Surrogate-model predictions

When trigonal CaMg$_{2}$N$_{2}$(10-11) on tetragonal GeO$_{2}$(100) is calculated with surrogate r2SCAN+rVV10, the work of separation is 0.91 J/m².
When orthorhombic AuSn$_{4}$(010) on tetragonal Ti$_{5}$Si$_{4}$(001) is calculated with surrogate r2SCAN+rVV10, the work of separation is 2.36 J/m².
We ran surrogate r2SCAN+rVV10 on tetragonal TiGa$_{3}$(001) on rhombohedral CdCN$_{2}$(01-12) (remark: this method failed a lab check: work of separation) and found that its work of separation is 1.35 J/m².
We ran surrogate r2SCAN+rVV10 on Pm-3m HfRu(110) on P63mc MoN(10-11) and found that its work of separation is 4.15 J/m².
When R-3m LiPb(10-11) on Pm-3m RbCaF3(100) is calculated with surrogate r2SCAN+rVV10 (remark: this method failed a lab check: work of separation), the work of separation is 0.76 J/m².
When P4/mmm BaNb4O6(001) on Pm-3m Ca3PN(100) is calculated with surrogate r2SCAN+rVV10 (remark: this method failed a lab check: work of separation), the work of separation is 1.94 J/m².
We ran surrogate r2SCAN+rVV10 on cubic YAg(111) on tetragonal Zr$_{2}$Ni(110) and found that its work of separation is 3.23 J/m².
When hexagonal Hf(10-11) on trigonal Tm$_{2}$O$_{2}$S(01-11) is calculated with surrogate r2SCAN+rVV10 (remark: this method failed a lab check: work of separation), the work of separation is 2.6 J/m².
When orthorhombic BaTiO$_{3}$(010) on orthorhombic Bi$_{2}$TeO$_{5}$(100) is calculated with surrogate r2SCAN+rVV10, the work of separation is 0.84 J/m².
We ran surrogate r2SCAN+rVV10 on P213 CoSi(110) on Pm-3m RuAl(110) and found that its work of separation is 4.45 J/m².
When cubic Rh(110) on tetragonal SnO(001) is calculated with surrogate r2SCAN+rVV10 (remark: this method failed a lab check: work of separation), the work of separation is 2.31 J/m².
When rhombohedral BaSiF$_{6}$(10-10) on cubic ScN(100) is calculated with surrogate r2SCAN+rVV10, the work of separation is 0.51 J/m².